Machine-learning estimates, not calculations

When Sb hopping between interstitial positions in bulk 2H-MoS2 [P6_3/mmc, no. 194] (triply positive) is calculated with ML-HSE, the migration barrier is 1.44 eV.
We ran ML-estimated r²SCAN on Y hopping between interstitial positions in monoclinic ZrO2 [P2_1/c, no. 14] (triply positive) and found that its migration barrier is 2.15 eV.
We ran ML-estimated r²SCAN on diffusion of Ta-site O via Ta vacancies in bcc Ta [Im-3m, no. 229] and found that its migration barrier is 1.24 eV.
When Br hopping between interstitial positions in orthorhombic YF3 [Pnma, no. 62] (singly positive) is calculated with ML-r²SCAN, the migration barrier is 0.91 eV.
When diffusion of O-site Cl via O vacancies in bixbyite Sc2O3 [Ia-3, no. 206] (singly positive) is calculated with ML-HSE, the migration barrier is 2.92 eV.
We ran surrogate r²SCAN on diffusion of C-site Bi via C vacancies in 4H-SiC [P6_3mc, no. 186] (singly positive) and found that its migration barrier is 6.15 eV.
When H hopping between interstitial positions in ordered crystalline InGaZnO4 [P2/m, no. 10] (singly negative) is calculated with surrogate HSE, the migration barrier is 0.91 eV.
We ran surrogate r²SCAN on As hopping between interstitial positions in θ-Al2O3 [C2/m, no. 12] (singly positive) and found that its migration barrier is 0.41 eV.
When diffusion of O-site F via O vacancies in wurtzite BeO [P6_3mc, no. 186] (triply positive) is calculated with estimated HSE, the migration barrier is 2.03 eV.
We ran ML-estimated HSE on diffusion of Y-site Sb via Y vacancies in rhombohedral YOF [R-3m, no. 166] (singly negative) and found that its migration barrier is 3.38 eV.
When diffusion of O-site N via O vacancies in tetragonal SrTiO3 [I4/mcm, no. 140] (triply positive) is calculated with surrogate r²SCAN, the migration barrier is 1.03 eV.
When Mo migration by the interstitial mechanism in GaN [P63mc] (wurtzite, charge +4) is calculated with ML-HSE, the migration barrier is 1.84 eV.